{"formula": "Ca8YGa4Cu3", "sg": "P4_2mc, No. 105", "xc": "ML-r2SCAN meta-GGA", "−Re(ε)/Im(ε) at a wavelength of 633 nm": 0.72}
{"formula": "Ba2SnGeSe5", "sg": "Cmc21", "xc": "ML-r²SCAN+rVV10", "interband ε_2 at 5 eV": 8.39}
{"formula": "Ba2BrCl3", "sg": "P-4m2", "xc": "ML-r2SCAN meta-GGA", "E_g (r2SCAN, no SOC) [eV]": 5.66}
{"formula": "MgPdB", "sg": "F-43m, No. 216", "xc": "ML-r2SCAN meta-GGA", "maximum phonon frequency [1/cm]": 622}
{"formula": "K4YAlCoO7", "sg": "P1, No. 1", "xc": "ML-HSE06 hybrid DFT", "sub-bandgap reflectance": 0.078}
{"formula": "Fr2KLuBr6", "sg": "Fm-3m, No. 225", "xc": "ML-r²SCAN+rVV10", "density of states effective mass of holes [m0]": 9.7}
{"formula": "Dy(OH)2F", "sg": "Pnma, No. 62", "xc": "ML-r2SCAN meta-GGA", "e⁻ polaron eff. mass [m0]": 1.37}
{"formula": "Ni(111) on IrO2(110) (rutile structure)", "xc": "ML-r²SCAN+rVV10", "interface distance d_int [Å]": 1.37}
{"formula": "Ca3Sc2V2B2O14", "sg": "I4_1/a, No. 88", "xc": "ML-r²SCAN, of the electrons alone, at long wavelengths", "Δn": 0.028}
{"formula": "MgCu4Al", "sg": "F-43m, No. 216", "xc": "ML-r2SCAN meta-GGA", "L* (CIELAB colour)": 85.1}
{"formula": "lithium bromide (LiBr)", "sg": "Fm-3m, No. 225", "xc": "ML-r2SCAN meta-GGA", "constant-volume specific heat (Cv, 298 K) [J/g·K]": 0.541}
{"formula": "Ba6Ti3Sb2C3N2", "sg": "R-3m, No. 166", "xc": "ML-r2SCAN meta-GGA", "total DOS at the Fermi energy [per eV per atom]": 0.211}
{"formula": "Co2PtSn", "sg": "I4/mmm, No. 139", "xc": "ML-r2SCAN meta-GGA", "L* (CIELAB colour)": 79.8}
{"formula": "Mg3Mn2O8", "sg": "Cmce, No. 64", "xc": "ML-r²SCAN+U", "predicted E_g (with SOC) [eV]": 1.84}
{"formula": "IrBO3", "sg": "R-3c, No. 167", "case": "neutral oxygen vacancy (V_O)", "xc": "ML-r2SCAN meta-GGA", "ΔM_tot per vacancy [Bohr magnetons]": 0.004}
{"formula": "LaTi2Si6", "sg": "I4_1/amd, No. 141", "xc": "ML-r2SCAN meta-GGA", "remark": "probably metallic, and in good metals electrons carry most of the heat", "theoretical minimum κ_L [W/mK]": 1.34}